Machine-learning estimates, not calculations

| compound | symmetry | system | method | remark | result |
|---|---|---|---|---|---|
| monoclinic HfO2 | - | Cu_i-K_i pair | ML-estimated HSE06 | shallow levels aren't counted | +4/+3 charge-state transition energy above the VBM 0.44 eV |
| α-quartz SiO2 | - | Be on Si's site next to interstitial Si | ML-predicted HSE06 | - | binding energy of the complex formed via Be_Si(-1) + Si_i(+2) → Be_Si–Si_i(+1) 5.57 eV |
| monoclinic ZrO2 | P21/c | As at a site normally held by O and Ga occupying one Zr site side by side | ML-HSE06 | - | binding energy of the complex formed via As_O(+1) + Ga_Zr(-1) → As_O–Ga_Zr(0) 1.6 eV |
| α-Al2O3 | - | vacancy-assisted C on O sites (with V_O) in charge state +2 | ML-predicted r2SCAN | - | migration barrier 2.69 eV |